# Predictions of a model fitted to DFT for real and hypothetical materials (not calculations)

At the ML-r²SCAN level, CaHfSb₂ in P31c shows a formation energy per atom of -0.9 eV/atom.

According to ML-HSE06, LiSrVF₆ in R3̄ has a predicted band gap of 3.7 eV.